## SnZn₂SiP₄ (space group I-4)
ML-DFT-r2SCAN results
electronic permittivity: 10.0